Machine-learning estimates, not calculations

| Compound | Space group | System | Method | Migration barrier [eV] |
|---|---|---|---|---|
| AlAs | F-43m | Re migration by the vacancy mechanism, zinc-blende, on Al's site, paired with a vacancy of Al, charge -2 | ML-estimated r²SCAN | 2.3 |